Surrogate-model predictions for possibly hypothetical materials

[ML-HSE06 hybrid DFT] monoclinic Ba1 Bi2 O4 (C2/m), point defect K_Ba (remark: further charges may be stable): (0/-1) thermodynamic transition level above the valence band edge = 0.47 eV
[ML-HSE06 hybrid DFT] Y8Al4Te9Se9 (P21/c), Al vacancy (remark: further charges may be stable): (0/-1) thermodynamic transition level above the valence band edge = 0.53 eV